Estimates, from a fitted model

For each compound: ML-estimated volume per atom [Å³ per atom]; ML-estimated bulk modulus B [GPa]
KSrP3O9, 14.47, 43.9
Mn0.94Pd0.06, 12.93, 119
NdIrO3 [Pnma, No. 62], 12.20, 196
InSb6TeO11F3, 16.19, 36.1
Cs0.4K1.6PbO3, 18.55, 47.4
Tl0.8In0.9Ge0.1Te2, 32.6, 20.2
TiSiPb, 18.88, 96
KV(SeO4)2, 14.83, 27.5
SrNi4As2, 15.35, 110
K7Cu5N2, 27.5, 21.8
Cs2PtO2, 22.4, 51
Mn2TeO6, 10.88, 166
Ni2C15Br2N8O, 17.98, 16.5
Mg2ScGaTe5, 29.2, 34.4
Gd2MgSi4Ag2O12F2, 12.86, 109
Rb6PdC4Br2N2, 28.6, 17.5